Values estimated by a neural network for real and hypothetical materials:

LiZnAlS3 [Cc]
functional: ML-DFT (r2SCAN)
shear modulus: 27.7 GPa

K2HgGeS4 [I-42m]
functional: ML-DFT (r2SCAN)
shear modulus: 14.8 GPa